{"formula": "Zr4Sc6Al2Ni13W3", "sg": "Pbam", "xc": "ML-r2SCAN", "shear modulus G [GPa]": 57}
{"formula": "AuAl2 on AlP(001)", "xc": "ML-r²SCAN with HSE06 band edges", "remark": "this method failed a lab check", "n-type Schottky barrier [eV]": 0.81}